Estimates, from a fitted model

# ML-estimated E_g [electron volts]; ML-estimated Debye temperature Θ_D [K]; ML-estimated enthalpy of formation [eV/atom]; ML-estimated elastic modulus E [GPa]
Ba2NF = 1.93, 221, -1.99, 60
barium tin oxide Ba$_{3}$SnO$_{5}$ = 3.62, 305, -2.75, 100
BBa$_{6}$Br$_{0.9}$Cl$_{0.1}$O$_{7}$ = 4.15, 248, -2.99, 67
Ni$_{0.8}$P$_{2}$Ru$_{0.2}$ = 0.46, 571, -0.47, 240
CaC$_{0.4}$Si$_{0.6}$O$_{3}$ = 7.13, 542, -3.04, 100
rubidium erbium cobalt selenide RbErCoSe$_{3}$ = 1.23, 177, -1.37, 41
Ce0.2Nd0.8N = 0.99, 381, -1.66, 190
Ge$_{0.29}$Ca$_{0.71}$Se = 2.15, 275, -1.62, 71
Lu$_{0.93}$Eu$_{0.07}$PO$_{4}$ = 8.46, 483, -3.39, 170
NaEr0.8Lu0.2S2 = 3.88, 303, -2.08, 80
Ba3Sc2SiSe8 = 1.93, 221, -1.86, 58
Ag$_{2}$SnHgSe$_{3.68}$Te$_{0.32}$ = 0.68, 152, -0.25, 33
CsGeS$_{4}$Sc = 2.67, 224, -1.41, 37
K2NbCu0.95Ag0.05Se4 = 2.21, 166, -1.01, 23
Rb0.15Cs1.85PtI6 = 1.30, 105, -0.92, 16
Zn$_{0.8}$SFe$_{0.2}$ = 2.63, 327, -0.93, 80
Rb$_{3}$Gd(PS$_{4}$)$_{2}$ = 3.28, 199, -1.28, 26
Mo(ClSe)$_{2}$ = 1.70, 171, -0.69, 25
BaCa2As2 = 1.86, 247, -1.35, 56
ScS3 = 2.02, 337, -1.51, 69
Li$_{2}$SiSe$_{3}$ = 3.17, 243, -1.03, 35
sodium indium gallium sulfide NaIn$_{0.85}$Ga$_{0.15}$S$_{2}$ (I4/mcm) = 2.98, 272, -1.07, 55
Rb3W3PO13 = 3.34, 288, -2.38, 76
nickel copper oxide Ni$_{3}$CuO$_{4}$ = 2.22, 499, -1.15, 190